Learned estimates of DFT results for real and hypothetical materials (not simulated directly):

When CrB-type MnB is calculated with ML-DFT (r2SCAN), the interband ε2 (0.75 eV) is 37.4.
When C24H26Br4Mg2O16 (#2) is calculated with ML-r²SCAN+rVV10, the estimated gap slope with log volume is 1.04 eV.
When LaMg2CuGe (#107) is calculated with ML-DFT (r2SCAN), the states at the Fermi level is 0.362 per eV per atom.
We ran ML-DFT (r2SCAN) on Mg5Sc2In8Sn4 (#139) and found that its plasmonic quality −ε1/ε2 at 633 nm is 0.90.